## Hf$_5$Si$_3$/AlN(000-1) Schottky contact
ML-r²SCAN with HSE06 band edges results
remark: this method failed a lab check
electron Schottky barrier: 2.43 eV

## TaPd3 on GaP(001)
ML-r²SCAN with HSE06 band edges results
remark: this method failed a lab check
electron Schottky barrier: 1.17 eV